Properties predicted by machine learning for known or invented materials:

CsPd3Ag2 (space group P6/mmm), (11-21) surface by ML-r²SCAN => E_surf 0.80 J/m2